Calculated results with some random noise added

Formula	Space group	Case	Method	Remark	Result
yttrium fluoride	Pnma, #62	interstitial silver diffusion, orthorhombic, 1+ charge state	approximate DFT-r2SCAN	-	migration barrier (along [0 1 0]) 0.6 eV
calcium fluoride	Fm-3m, #225	interstitial zirconium diffusion, fluorite-type, 2+ charge state, unpaired electrons: 2	approximate DFT-HSE06	r2SCAN's barrier changed by -0.58 eV from the smaller supercell to the larger, so it may not be converged in the cell's size; The lowest form's or the saddle's largest moves, in the smaller cell and then in HSE06, add up to over 0.8 Å, so HSE06's value is less sure	migration barrier (in all three dimensions) 3.45 eV
scandium oxide	Ia-3, #206	interstitial calcium diffusion, bixbyite, 2+ charge state	approximate DFT-r2SCAN	-	migration barrier (in all three dimensions) 2.56 eV
W	Im-3m	Zn migration by the vacancy mechanism, bcc, on W's site, paired with a vacancy of W	approximate DFT-r2SCAN	-	migration barrier (in all three dimensions) 2.21 eV
Ni	Fm-3m	Ag migration by the vacancy mechanism, fcc, on Ni's site, paired with a vacancy of Ni	approximate DFT-r2SCAN	-	migration barrier (in all three dimensions) 1.34 eV
gallium antimonide	-	vacancy-mediated aluminum diffusion on the gallium sublattice, 3- charge state	approximate DFT-HSE06	-	migration barrier (in all three dimensions) 2.13 eV
germanium dioxide	P42/mnm, #136	vacancy-mediated indium diffusion on the germanium sublattice, rutile, 5- charge state	approximate DFT-r2SCAN	The guest and the vacancy have formal charges of one sign, so they may repel, and be kept together only by the definition	migration barrier (along [1 -1 0]) 2.5 eV
HfZrO4	Pc	Pd migration by the interstitial mechanism, ordered ferroelectric, charge 0	approximate DFT-r2SCAN	-	migration barrier (along [1 0 0]) 1.38 eV